compound & space group & system & theory & remark & result \\
\hline
GaAsSb (Sb fraction 0.625)/GaAs heterojunction, (001) orientation, at the in-plane lattice constant of Si0.75Ge0.25 & - & - & ML-HSE06+SOC & this method failed a lab check & electron barrier from GaAs0.375Sb0.625 into GaAs -0.10 eV \\
Ba4Gd2Ni2Sn2O15 & Fd-3m & neutral V_Gd defect, μ_Gd at the Gd-rich limit & ML-r2SCAN & - & defect formation enthalpy ΔHf 12.98 eV \\